Calculated results with some random noise added

approximate HSE06 predicts that Mg substituting for Si beside a Cl atom occupying a C site in 4H-SiC has a binding energy for Cl_C(+1) + Mg_Si(-2) → Cl_C–Mg_Si(-1) of 2.72 eV.